La$_{6}$TcI$_{10}$ in P$\bar{1}$
functional: ML-r2SCAN+rVV10
minimal lattice thermal conductivity (k$_{min}$): 0.244 W m⁻¹ K⁻¹

Ba$_{2}$La$_{5}$S$_{6}$ in Cm
functional: ML-r2SCAN+rVV10
remark: probably metallic, and in good metals electrons carry most of the heat
minimal lattice thermal conductivity (k$_{min}$): 0.575 W m⁻¹ K⁻¹

BaAg$_{2}$Se$_{2}$ in I4/mmm
functional: ML-r2SCAN
minimal lattice thermal conductivity (k$_{min}$): 0.433 W m⁻¹ K⁻¹

MgRuO$_{3}$ in Pnma
functional: ML-r2SCAN
remark: probably metallic, and in good metals electrons carry most of the heat
minimal lattice thermal conductivity (k$_{min}$): 1.85 W m⁻¹ K⁻¹

FeAsS$_{4}$ in P$\bar{1}$
functional: ML-r2SCAN+U
minimal lattice thermal conductivity (k$_{min}$): 0.434 W m⁻¹ K⁻¹

ScFe$_{9}$Ga$_{3}$ in C2/m
functional: ML-r2SCAN
remark: probably metallic, and in good metals electrons carry most of the heat
minimal lattice thermal conductivity (k$_{min}$): 1.14 W m⁻¹ K⁻¹

Ag$_{2}$ZnInTe$_{2}$Se$_{2}$ in Fmm2
functional: ML-r2SCAN
remark: probably metallic, and in good metals electrons carry most of the heat
minimal lattice thermal conductivity (k$_{min}$): 0.358 W m⁻¹ K⁻¹

EuPdAl4Si2 in P4/mmm
functional: ML-r2SCAN
remark: probably metallic, and in good metals electrons carry most of the heat
minimal lattice thermal conductivity (k$_{min}$): 1.01 W m⁻¹ K⁻¹

Cu$_{2}$ZnSiTe$_{2}$S$_{2}$ in C2
functional: ML-r2SCAN
minimal lattice thermal conductivity (k$_{min}$): 0.696 W m⁻¹ K⁻¹

In$_{8}$Sn$_{4}$Pd$_{3}$Pt in Imma
functional: ML-r2SCAN
remark: probably metallic, and in good metals electrons carry most of the heat
minimal lattice thermal conductivity (k$_{min}$): 0.452 W m⁻¹ K⁻¹

GaSi$_{3}$AuSe$_{2}$S in Cmmm
functional: ML-r2SCAN
minimal lattice thermal conductivity (k$_{min}$): 0.549 W m⁻¹ K⁻¹

Fe$_{9}$CuGe$_{2}$ in I4/mmm
functional: ML-r2SCAN
remark: probably metallic, and in good metals electrons carry most of the heat
minimal lattice thermal conductivity (k$_{min}$): 1.07 W m⁻¹ K⁻¹

GdYCu2O4 in P-3m1
functional: ML-r2SCAN+U
minimal lattice thermal conductivity (k$_{min}$): 0.90 W m⁻¹ K⁻¹

8H perovskite NaBa$_{4}$Ru$_{3}$O$_{12}$
functional: ML-r2SCAN
minimal lattice thermal conductivity (k$_{min}$): 1.03 W m⁻¹ K⁻¹

CaGd2Co4Ga2 in C2/m
functional: ML-r2SCAN
remark: probably metallic, and in good metals electrons carry most of the heat
minimal lattice thermal conductivity (k$_{min}$): 0.665 W m⁻¹ K⁻¹

Ca$_{2}$MgGa$_{6}$ in P$\bar{3}$m1
functional: ML-r2SCAN
remark: probably metallic, and in good metals electrons carry most of the heat
minimal lattice thermal conductivity (k$_{min}$): 0.706 W m⁻¹ K⁻¹

CaZnAg$_{4}$In$_{2}$ in P1
functional: ML-r2SCAN
remark: probably metallic, and in good metals electrons carry most of the heat
minimal lattice thermal conductivity (k$_{min}$): 0.456 W m⁻¹ K⁻¹

C$_{9}$H$_{3}$Cu$_{2}$FO$_{6}$ in C2/c
functional: ML-r2SCAN+rVV10
minimal lattice thermal conductivity (k$_{min}$): 1.05 W m⁻¹ K⁻¹

MoPd$_{2}$ in Fd$\bar{3}$m
functional: ML-r2SCAN
remark: probably metallic, and in good metals electrons carry most of the heat
minimal lattice thermal conductivity (k$_{min}$): 1.05 W m⁻¹ K⁻¹

CaPdPb in P$\bar{6}$2m
functional: ML-r2SCAN
remark: probably metallic, and in good metals electrons carry most of the heat
minimal lattice thermal conductivity (k$_{min}$): 0.464 W m⁻¹ K⁻¹

BaCaAg4O4 in Pm
functional: ML-r2SCAN+rVV10
minimal lattice thermal conductivity (k$_{min}$): 0.592 W m⁻¹ K⁻¹

Ba$_{6}$FeO$_{2}$ in C2/m
functional: ML-r2SCAN+rVV10
remark: probably metallic, and in good metals electrons carry most of the heat
minimal lattice thermal conductivity (k$_{min}$): 0.220 W m⁻¹ K⁻¹

UMo$_{8}$W$_{7}$N$_{8}$ in P4/mmm
functional: ML-r2SCAN
remark: probably metallic, and in good metals electrons carry most of the heat
minimal lattice thermal conductivity (k$_{min}$): 1.38 W m⁻¹ K⁻¹

B2V2O7 in C2/c
functional: ML-r2SCAN+U
minimal lattice thermal conductivity (k$_{min}$): 2.03 W m⁻¹ K⁻¹

Bi2Te2Se in R-3m
functional: ML-r2SCAN+rVV10
minimal lattice thermal conductivity (k$_{min}$): 0.314 W m⁻¹ K⁻¹

C6H6CdBr2N4 in P21/c
functional: ML-r2SCAN+rVV10
minimal lattice thermal conductivity (k$_{min}$): 0.566 W m⁻¹ K⁻¹

SrMn$_{2}$Ag$_{2}$S$_{4}$ in Cc
functional: ML-r2SCAN
minimal lattice thermal conductivity (k$_{min}$): 0.551 W m⁻¹ K⁻¹

TiCo$_{4}$Ge$_{6}$ in I$\bar{4}$2m
functional: ML-r2SCAN
remark: probably metallic, and in good metals electrons carry most of the heat
minimal lattice thermal conductivity (k$_{min}$): 1.08 W m⁻¹ K⁻¹

ErMgAl3Ga12Fe4 in I4/mmm
functional: ML-r2SCAN
remark: probably metallic, and in good metals electrons carry most of the heat
minimal lattice thermal conductivity (k$_{min}$): 0.95 W m⁻¹ K⁻¹

Ni7PtSi8 in P-1
functional: ML-r2SCAN
remark: probably metallic, and in good metals electrons carry most of the heat
minimal lattice thermal conductivity (k$_{min}$): 1.42 W m⁻¹ K⁻¹

Zr$_{2}$AgP in Amm2
functional: ML-r2SCAN
remark: probably metallic, and in good metals electrons carry most of the heat
minimal lattice thermal conductivity (k$_{min}$): 0.90 W m⁻¹ K⁻¹

Mg$_{3}$Fe$_{3}$AsSi$_{2}$O$_{14}$ in P321
functional: ML-r2SCAN+U
minimal lattice thermal conductivity (k$_{min}$): 1.70 W m⁻¹ K⁻¹